trigonal K1 O28 Rb7 Sn12 (No. 164) by ML-r²SCAN → mean lattice thermal conductivity with one isotope of each element at 300 K by the Boltzmann equation in r2SCAN 4.9 W/(m K)
orthorhombic Al1 Cr1 Pd6 (No. 65) by ML-r²SCAN → estimated band gap 0.00 eV
LaOF(100)/ZnO(0001)A heterointerface by ML-r²SCAN+rVV10 with HSE06 band edges → valence offset (film less substrate) -0.49 eV
FeB4 on ZnO(10-10) by ML-r²SCAN → interface energy 1.75 J/m²
amorphous Sb16In6Se78 by ML-r²SCAN+rVV10 (remark: a learned potential made the glass) → density 4.86 g/cm³
rhombohedral Li1 O3 Ru1 (No. 148) by ML-r²SCAN → estimated band gap 1.12 eV
rhombohedral Ag1 Ce1 O1 Te1 (No. 166) by ML-r²SCAN+rVV10 → hole mass 6.9 m_e
tetragonal Co1 O2 Sr1(001) surface (No. 123) by ML-r²SCAN → surface energy 0.94 J/m2
Mn₂NiSe₄ homobilayer by ML-r²SCAN+rVV10 (remark: this method failed a lab check) → work of separation 0.471 J/m²
tetragonal B2 Ir2 La1 N5 Ta5 Y1(101) surface (No. 99) by ML-GGA-PBEsol → surface energy 2.22 J/m2
orthorhombic Co5 P2 Ti1 (No. 71) by ML-r²SCAN → bulk modulus 224 GPa
hexagonal Br3 Cd1 Rb1 (No. 194) by ML-r²SCAN and r²SCAN+rVV10 → electronic permittivity 3.28
amorphous La46Hf39Zr15 oxynitride with 46% N by ML-r²SCAN+rVV10 (remark: a learned potential made the glass) → formation energy -2.73 eV/atom
orthorhombic Ca6 Fe7 O24 Pa1 Tl2 (No. 21) by ML-r²SCAN+U → formation energy -2.22 eV/atom
amorphous Ge37Nb55S8 by ML-r²SCAN with HSE06's shift (remark: a learned potential made the glass; this method failed a lab check) → estimated Tauc gap 2.67 eV
CoAs2 (P21/c), interstitial Li by ML-HSE (remark: further charges may be stable) → transition level above valence band (+1/0) 0.42 eV
NiMgCd (P-62m), (11-21) surface by an ML model of the study of adsorption in HSE06+D4 (starting from r²SCAN's structures) → adsorption energy of CO by HSE06+D4 -2.09 eV
monoclinic F2 Mg1 O2 Sn1 (No. 8) by ML-r²SCANh (remark: without LO-TO splitting) → highest zone-center phonon frequency 716 cm-1
Ca5In3 (I4/mcm) by ML-r²SCAN → shear modulus 16.1 GPa
hexagonal Al1 B6 Hf1 Ti1 (No. 187) by ML-r²SCAN+rVV10 → bulk modulus 229 GPa
orthorhombic Al1 Ir1 Mg3 (No. 59) by ML-r²SCAN → plasma frequency 5.00 eV
amorphous zirconium lanthanum oxide (Zr₀.₈₈La₀.₁₂O₁.₉₄) by ML-r²SCAN with HSE06's shift (remark: a learned potential made the glass; this method failed a lab check) → estimated Tauc gap 5.12 eV
orthorhombic Al13 Ho4 Na1 O25 Rh2 (No. 42) by ML-r²SCAN → shear modulus 81 GPa
β-Al0.5In0.25Ga1.25O3/β-Al0.5In0.5GaO3 on β-Al0.25Ga1.75O3(−201) by an ML model of a dielectric-dependent hybrid with spin–orbit coupling (remark: this method failed a lab check) → electron barrier from the first layer into the second -0.19 eV
BeTe(001) with a VRh overlayer by ML-r²SCAN → interface energy 0.86 J/m²
monoclinic F3 Nb2 O2 (No. 15) by ML-r²SCAN (remark: without LO-TO splitting) → highest zone-center phonon frequency 748 cm-1
Ca3Ge2PtO9 (I-4) by ML-r²SCAN → formation energy -2.22 eV/atom
trigonal O6 Sr1 V2 (No. 162) by ML-GGA-PBEsol → bulk modulus 113 GPa
monoclinic Cd1 O48 Si21 V2 (No. 5) by ML-r²SCAN+rVV10 → shear modulus 33.4 GPa
WRhPt3 (C2/c) by ML-r²SCAN → bulk modulus 293 GPa
a-SiLaON (19.6 at.% Si, 17.4 at.% La, 58.6 at.% O and 4.4 at.% N) by ML-r²SCAN+rVV10 (remark: a learned potential made the glass) → density 4.60 g/cm³
V(PO4)F (C2/c) by ML-r²SCAN+U and HSE06 → static dielectric constant 15.3